Neural-network predictions (not first-principles results)

crystal & space group & system & functional & remark & result \\
\hline
intermetallic Sr$_3$Ca$_2$Zr$_3$Ir$_4$ & Fd$\bar{3}$m & - & ML-r2SCAN meta-GGA & - & shear modulus 26.5 GPa \\
InGe2Bi & Pmmn & (113) surface & ML-r²SCAN+rVV10 & - & work function 4.28 eV \\
amorphous Sb29Te61Se10 & - & - & ML-r²SCAN with HSE06's shift & a learned potential made the glass; this method failed a lab check & predicted Tauc gap 0.61 eV \\
Cu$_2$ScBS$_4$ & I$\bar{4}$ & - & ML-HSE06 hybrid DFT & - & formation energy -0.88 eV per atom \\
monoclinic AlScLa$_2$S$_6$ & #14 & (10$\bar{4}$) slab, from the bulk band edges & ML-HSE06 hybrid DFT & - & ionization energy 6.46 eV \\
yttrium calcium scandium nitride Y$_3$Ca$_3$ScN$_8$ & R$\bar{3}$m & - & ML-r2SCAN meta-GGA & - & predicted band gap 0.00 eV \\
Cs4Bi2S & I4/mmm & (211) surface & an ML model of the study of adsorption in HSE06+D4 (starting from r²SCAN's structures) & - & adsorption energy of CO by HSE06+D4 -0.45 eV \\
Sr3B6H4Pd2N2O14 & Cm & - & ML-r2SCAN meta-GGA & - & predicted band gap 1.71 eV \\
V(110)/Nb$_2$O$_5$(100) (B-type pentoxide type) stack & - & - & ML-r²SCAN+rVV10 with HSE06 band edges & - & electron barrier 0.36 eV \\
BaGe$_{0.5}$Hf$_{0.5}$O$_3$–KSb$_{0.5}$Nb$_{0.5}$O$_3$ heterointerface on PbSnO$_3$(001) & - & - & an ML model of a dielectric-dependent hybrid with spin–orbit coupling & this method failed a lab check & electron barrier from the first layer into the second -2.16 eV \\
FrK2BS3 & Pmmn & - & ML-HSE06 hybrid DFT & - & predicted band gap 3.43 eV \\
Mg2AlGe & P63/mmc & - & ML-r2SCAN meta-GGA & - & predicted band gap 0.00 eV \\
amorphous Nb84Ti16 oxide & - & - & ML-r²SCAN+rVV10 & a learned potential made the glass & density 4.16 g/cm³ \\
cubic Co$_2$MnGa(100)/rhombohedral RbLuO$_2$(0001) stack & - & - & ML-r²SCAN+rVV10 with HSE06 band edges & this method failed a lab check & electron barrier 4.39 eV \\
iron selenide Fe$_2$Se$_3$ & I4/mmm & (110) slab & ML-RPBE & - & adsorption energy of OH by RPBE 0.88 eV \\
TlGe$_2$PTe$_4$ & R3m & - & ML-r2SCAN meta-GGA & - & electronic permittivity by r2SCAN 24.6 \\
thallium bismuth carbide TlBi$_3$C$_3$ & Cmmm & - & ML-r2SCAN meta-GGA & - & shear modulus 17.0 GPa \\
Ag$_2$HgGeTe$_3$Se & Cm & $\mathrm{As_{Ge}}$ & ML-r²SCAN+rVV10 with HSE06 band edges & further charges may be stable & transition level above valence band (0/-1) 0.47 eV \\
intermetallic Ti$_3$InCo$_3$Rh & Immm & - & ML-r2SCAN meta-GGA & - & phonon-limited resistivity at 300 K 39.5 μΩ cm \\
Cd(0001)/NbC(001) (rock salt type) stack & - & - & ML-r²SCAN+rVV10 & this method failed a lab check & work of separation 1.09 J/m² \\
Si & Cmcm & $\mathrm{As_{Si}}$ & ML-HSE06 hybrid DFT & further charges may be stable & transition level above valence band (0/-1) 1.25 eV \\
hexagonal Si$_3$N$_4$(11$\bar{2}$0) with a tetragonal Sr$_3$SiO$_5$(101) overlayer & - & - & ML-r²SCAN+rVV10 with HSE06 band edges & - & valence offset (film less substrate) -0.29 eV \\
amorphous Ge22Ga18Se60 & - & - & ML-r²SCAN+D3 & a learned potential made the glass & formation energy -0.36 eV/atom \\
MgCdSiS$_4$ & I$\bar{4}$ & (310) slab & ML-r²SCAN+rVV10 & - & surface energy 0.67 J/m² \\